Estimates, from a fitted model

GdGeTaO6 features an ML-estimated static dielectric constant ε_s of 25.7.
ML-estimated static relative permittivity [BaMoS4] = 10.6